According to ML-r2SCAN+rVV10, monolayer GaTe on HfTe2 has an energy per unit area to separate the interface into unrelaxed slabs of 0.23 J m⁻².